Estimated by a model fitted to DFT

Pd(100) grown on Ru$_{5}$Si$_{3}$(110) by ML-r²SCAN+rVV10 => work of separation (WoS) 4.26 J/m^2
P-6m2 TaN(11-20) on I4/mmm NbGa3(101) by ML-r²SCAN+rVV10 => work of separation (WoS) 3.28 J/m^2
Fd-3m ZrW2(110) on C2/c Ta2O5(100) by ML-r²SCAN+rVV10 (remark: this method failed a lab check: work of separation) => work of separation (WoS) 2.65 J/m^2
LiPb(10-11) grown on LuS(100) by ML-r²SCAN+rVV10 => work of separation (WoS) 1 J/m^2
Pm-3m RuAl(111) on F-43m InP(111)B by ML-r²SCAN+rVV10 (remark: this method failed a lab check: work of separation) => work of separation (WoS) 4.76 J/m^2
Im-3m Ta(110) on Pnma Ca3SiO(100) by ML-r²SCAN+rVV10 (remark: this method failed a lab check: work of separation) => work of separation (WoS) 1.23 J/m^2
PrPt$_{2}$(110) grown on rhombohedral Ga$_{2}$O$_{3}$(01-12) by ML-r²SCAN+rVV10 (remark: this method failed a lab check: work of separation) => work of separation (WoS) 2.13 J/m^2
PtGe$_{2}$(101) grown on α-W(110) by ML-r²SCAN+rVV10 => work of separation (WoS) 3.64 J/m^2
I4/mmm TiAl3(101) on P21/c LaVO4(001) by ML-r²SCAN+rVV10 (remark: this method failed a lab check: work of separation) => work of separation (WoS) 1.54 J/m^2
P63/m Nb3S4(10-10) on P21/m ZrTe3(10-1) by ML-r²SCAN+rVV10 => work of separation (WoS) 1.22 J/m^2
Zr$_{5}$Al$_{3}$C(10-10) grown on Cu$_{3}$TaSe$_{4}$(110) by ML-r²SCAN+rVV10 (remark: this method failed a lab check: work of separation) => work of separation (WoS) 1.83 J/m^2
HfMo$_{2}$(110) grown on TiRu(110) by ML-r²SCAN+rVV10 => work of separation (WoS) 5.06 J/m^2
AgMg(110) on LaScO3(001) (orthorhombic perovskite structure) by ML-r²SCAN+rVV10 (remark: this method failed a lab check: a work of adhesion's change between two substrates) => interfacial cleavage energy 1.33 J/m^2
R-3m PtCoO2(01-12) on P63/mmc Ta2GaC(0001) by ML-r²SCAN+rVV10 => work of separation (WoS) 4.37 J/m^2
LaCuOSe(100) grown on tetragonal BaTiO$_{3}$(210) by ML-r²SCAN+rVV10 => work of separation (WoS) 1.7 J/m^2
PtTe$_{2}$(0001) grown on DyCl$_{3}$(001) by ML-r²SCAN+rVV10 (remark: this method failed a lab check: work of separation) => work of separation (WoS) 0.2 J/m^2
GaSb(110) grown on tetragonal PbTiO$_{3}$(210) by ML-r²SCAN+rVV10 => work of separation (WoS) 0.8 J/m^2
Sr$_{3}$SiO(100) grown on ferroelectric orthorhombic HfO$_{2}$(110) by ML-r²SCAN+rVV10 => work of separation (WoS) 1.69 J/m^2
V$_{3}$Sn(100) grown on TbZn(110) by ML-r²SCAN+rVV10 => work of separation (WoS) 2.9 J/m^2
C2/c Pd5B2(201) on Pnma TlAgTe(001) by ML-r²SCAN+rVV10 (remark: this method failed a lab check: work of separation) => work of separation (WoS) 1.83 J/m^2
CaCd$_{2}$Sb$_{2}$(0001) grown on SrTiO$_{3}$(100) by ML-r²SCAN+rVV10 => work of separation (WoS) 0.82 J/m^2
Ni$_{3}$Sn$_{4}$(100) grown on Sr$_{2}$B$_{2}$O$_{5}$(100) by ML-r²SCAN+rVV10 (remark: this method failed a lab check: work of separation) => work of separation (WoS) 0.91 J/m^2
Lu$_{2}$WO$_{6}$(101) grown on CaTiO$_{3}$(001) by ML-r²SCAN+rVV10 => work of separation (WoS) 1.81 J/m^2
TaN(10-10) (P-6m2) grown on Cu(111) by ML-r²SCAN+rVV10 => work of separation (WoS) 1.88 J/m^2
W$_{2}$C(101) grown on InSe(0001) (P-6m2) by ML-r²SCAN+rVV10 (remark: this method failed a lab check: work of separation) => work of separation (WoS) 1.5 J/m^2
Pd$_{3}$Te$_{2}$(110) grown on ThO$_{2}$(111) by ML-r²SCAN+rVV10 (remark: this method failed a lab check: work of separation) => work of separation (WoS) 0.72 J/m^2
VTc(110) grown on CuAl$_{2}$(110) by ML-r²SCAN+rVV10 => work of separation (WoS) 3.84 J/m^2
LuNbO$_{4}$(010) grown on LiCl(100) by ML-r²SCAN+rVV10 => work of separation (WoS) 0.93 J/m^2
WC(11-20) grown on LaCu$_{2}$(10-10) by ML-r²SCAN+rVV10 => work of separation (WoS) 3.4 J/m^2
P-6m2 MoC(11-20) on Pmmn Ag3Sn(021) by ML-r²SCAN+rVV10 => work of separation (WoS) 2.33 J/m^2
Fm-3m Pt(111) on Pm-3n Nb3Au(111) by ML-r²SCAN+rVV10 => work of separation (WoS) 5.27 J/m^2
YSi(010) grown on Ni$_{3}$B(010) by ML-r²SCAN+rVV10 => work of separation (WoS) 4.15 J/m^2